Compound; Method; Remark; Static dielectric constant
amorphous 58Ta₂O₅-35Nb₂O₅-7La₂O₃ (mol%); ML-r²SCAN; a learned potential made the glass; 20.6